Estimates for ideal, clean interfaces

compound, method, remark, work of separation [J/m2]
Pt(111) on TiO2(001) (brookite structure), estimated r²SCAN+rVV10, this method failed a lab check: a work of adhesion's change between two substrates, 1.18
interface between AgMg (110) and IrO2 (110), estimated r²SCAN+rVV10, "this method has passed no lab check, and failed one on pairs that react", 3.11
monoclinic TiO (001)/perovskite Ti3AlC (110) interface, estimated r²SCAN+rVV10, -, 3.25
interface between AgMg (110) and ZnAl2O4 (001), estimated r²SCAN+rVV10, this method failed a lab check: a work of adhesion's change between two substrates, 1.35
P63/mmc Ho(10-11) on Pnma TiSi(001), estimated r²SCAN+rVV10, -, 2.94
cubic LaMg (100)/β-BaCu4S3 (010) interface, estimated r²SCAN+rVV10, this method failed a lab check: work of separation, 1.44
tetragonal TiAl3 (101)/tetragonal ZrO2 (101) interface, estimated r²SCAN+rVV10, this method failed a lab check: work of separation, 1.59
cubic V3Sn (100)/cubic CaO (100) interface, estimated r²SCAN+rVV10, this method failed a lab check: work of separation, 1.72